orthorhombic Bi2MoO6(100)/cubic Si(110) junction by ML-r2SCAN+rVV10 with HSE06 band edges → ΔEv (film relative to the substrate) -2.4 eV
tetragonal MgF2(110)/cubic BaF2(110) junction by ML-r2SCAN+rVV10 with HSE06 band edges → ΔEv (film relative to the substrate) -0.7 eV
hexagonal WS2(0001)/cubic Si(111) junction by ML-r2SCAN+rVV10 with HSE06 band edges → ΔEv (film relative to the substrate) -0.1 eV
monoclinic La2SiO5(010)/trigonal SrSb2O6(11-20) junction by ML-r2SCAN+rVV10 with HSE06 band edges → ΔEv (film relative to the substrate) 1.1 eV
cubic C(111)/cubic Cs2SnCl6(110) junction by ML-r2SCAN+rVV10 with HSE06 band edges → ΔEv (film relative to the substrate) 1.2 eV
hexagonal Mg3BN3(10-12)/rhombohedral Al2O3(11-23) junction by ML-r2SCAN+rVV10 with HSE06 band edges → ΔEv (film relative to the substrate) 2.5 eV
orthorhombic CaH2(100)/cubic BAs(110) junction by ML-r2SCAN+rVV10 with HSE06 band edges → ΔEv (film relative to the substrate) -2.1 eV
rhombohedral CaCO3(0001)/trigonal Nd2O3(01-11) junction, lattice match 2 by ML-r2SCAN+rVV10 with HSE06 band edges (remark: 4f levels left out) → ΔEv (film relative to the substrate) -1.1 eV
Fm-3m NaBr(100) on R-3c IrF3(10-14) by ML-r2SCAN+rVV10 with HSE06 band edges → ΔEv (film relative to the substrate) -1.5 eV
Fm-3m CaS(100) on R-3m RbPrSe2(10-11), fit 2 by ML-r2SCAN+rVV10 with HSE06 band edges (remark: 4f levels left out) → ΔEv (film relative to the substrate) 0.0 eV
rhombohedral GeTe(11-20)/monoclinic SrBiO3(010) junction by ML-r2SCAN+rVV10 with HSE06 band edges → ΔEv (film relative to the substrate) 1.0 eV
tetragonal CdZnTe2(100) [zincblende (110)]/rhombohedral InBO3(10-14) junction by ML-r2SCAN+rVV10 with HSE06 band edges → ΔEv (film relative to the substrate) 3.0 eV
monoclinic Cu2SiS3(010)/hexagonal ZnO(10-10) junction by ML-r2SCAN+rVV10 with HSE06 band edges → ΔEv (film relative to the substrate) 1.8 eV
Fmmm Cs2P3(111) on F-43m InP(100) by ML-r2SCAN+rVV10 with HSE06 band edges → ΔEv (film relative to the substrate) 0.6 eV
orthorhombic ScAlN2(010) [wurtzite (10-10)]/HfO2(100) [Pca21] junction by ML-r2SCAN+rVV10 with HSE06 band edges → ΔEv (film relative to the substrate) 2.3 eV
tetragonal ZnIn2Se4(100)/hexagonal MoSe2(0001) junction by ML-r2SCAN+rVV10 with HSE06 band edges → ΔEv (film relative to the substrate) -1.4 eV